# Output of a DFT surrogate for known or invented materials (not first-principles results)

| crystal | symmetry | system | functional | remark | result |
|---|---|---|---|---|---|
| tetragonal Cr₃Ni(OH)₆Br₂ | P4 | absolute temperature 300 K | ML-r2SCAN+U | - | lattice thermal conductivity without isotope scattering 5.1 W m-1 K-1 |
| rhombohedral Sc₁₆SnGe₁₅O₅₆ | R-3m | - | ML-r2SCAN+U | - | electron effective mass 1.85 m_0 |
| monoclinic GaSc₂N₃ | Cm | Nᵢ | ML-HSE06 | further charges may be stable | acceptor ionization energy (−1/0) 1.48 eV |
| Ta₅B₆/AlGaAs₂(110) contact | - | - | ML-r2SCAN | - | interfacial energy 1.76 J m-2 |
| amorphous Sb9Ga27S64 | - | - | ML-r2SCAN+D3 | a learned potential made the glass | per-atom formation energy -0.49 eV atom⁻¹ |
| cubic PbS(110)/α-CaF₂(111) interface | - | - | ML-r2SCAN+rVV10 | this method failed a lab check | work of separation W_sep 0.33 J m-2 |
| Hf3NbC2 | R-3m | Hf migration by the vacancy mechanism, path: the easiest | ML-r2SCAN on a learned potential's paths | - | migration energy barrier 2.88 eV |
| Y3PSe3 | P21/m | - | ML-r2SCAN+rVV10 | - | effective mass of a hole (m*h) 0.63 m_0 |